Learned estimates of DFT results (not simulated directly):

| formula | symmetry | case | functional | remark | result |
|---|---|---|---|---|---|
| magnesium cadmium zinc arsenide Mg7Cd3Zn2As8 | C2/c | - | ML-r2SCAN and r2SCAN+rVV10 | - | ε_s 25.7 |
| Na3MnGa3O8 | R-3m | - | ML-r2SCAN+U | - | K_0 124 GPa |
| Au(001) on WO3(010) (monoclinic tungsten trioxide structure) | - | - | ML-r2SCAN+rVV10 with HSE06 band edges | - | n-type barrier height 0.17 eV |
| ScSb3S6 | Cmc21 | - | ML-r2SCAN and r2SCAN+rVV10 | - | ε_s 38.7 |
| two-layer InSiTe3 slab | - | - | ML-r2SCAN+rVV10 | this method failed a lab check | separation work 0.260 J/m^2 |
| niobium tungsten germanide Nb2WGe2 | P4/mbm | (201) face | ML-r²SCAN | - | electron work function 4.49 eV |
| AlAsP (87.5% P)/In0.0625Ga0.9375As0.8125P0.1875 on a (001) GaAs0.8125Sb0.1875 substrate | - | - | ML-HSE06 with spin–orbit coupling | this method failed a lab check | conduction band discontinuity ΔE_c (positive if higher in the second layer) 0.21 eV |
| titanium lead oxide Ti4PbO5 | C2/m | (001) face | an ML model of the study of adsorption in HSE06 (starting from r2SCAN's structures) | - | ΔE_H* (HSE06) -0.39 eV |
| Pnma LaYO3(100) on P212121 Ag2SiO3(001) | - | - | ML-r2SCAN+rVV10 | this method failed a lab check | interface separation energy 1.64 J/m^2 |
| intermetallic Mn3In | Pm-3m | - | ML-r²SCAN | - | direction-averaged coefficient of linear thermal expansion (CLTE) at 300 K 17.2 ×10⁻⁶ K⁻¹ |
| Sb24Ti23Te37Se16 glass | - | - | ML-r²SCAN | a learned potential made the glass | static dielectric constant ε_0 31.2 |
| Hf4ScRu5 | Pnnm | - | ML-r²SCAN | - | ħω_p 4.70 eV |